Rough figures, taken from calculations and perturbed at random

formula, symmetry, system, method, result
zinc-blende Si0.5Ge0.5, -, "H–Ga defect pair (H_i–Ga_Si), an ordered alloy", approximate HSE, pair binding energy for Ga_Si′ + H_i′ → (Ga_Si–H_i)′′ (positive if bound) -0.34 eV
ZB GaAs, -, In–Be defect pair (In_Ga–Be_Ga), approximate HSE, pair binding energy for Be_Ga′ + In_Ga^{×} → (Be_Ga–In_Ga)′ (positive if bound) 0.27 eV
monoclinic HfO2, -, Ti–F defect pair (Ti_Hf–F_O), approximate HSE, pair binding energy for F_O^{•} + Ti_Hf^{×} → (F_O–Ti_Hf)^{•} (positive if bound) 0 eV
HfSiO4, I41/amd, Ti on Hf's site next to Y on Hf's site, approximate HSE, pair binding energy for Ti_Hf^{×} + Y_Hf^{×} → (Ti_Hf–Y_Hf)^{×} (positive if bound) 0.21 eV
wurtzite AlN, P63mc, H–H defect pair (H_i–H_i), approximate HSE, pair binding energy for H_i′ + H_i′ → (H_i–H_i)′′ (positive if bound) -0.38 eV
ordered Hf0.5Zr0.5O2, Pc, "Ta–N defect pair (Ta_Hf–N_O), an ordered alloy", approximate HSE, pair binding energy for N_O′ + Ta_Hf^{×} → (N_O–Ta_Hf)′ (positive if bound) 0.04 eV
rhombohedral LaAlO3, R-3c, vacancy–Sr defect pair (v_Al–Sr_La), approximate HSE, pair binding energy for Sr_La′ + v_Al′′′ → (Sr_La–v_Al)′′′′ (positive if bound) -0.21 eV
cubic Y2O3, Ia-3, Hf on Y's site next to a vacancy of Y, approximate HSE, "pair binding energy for n-type limit, EF = Ec (positive if bound) 0.42 eV"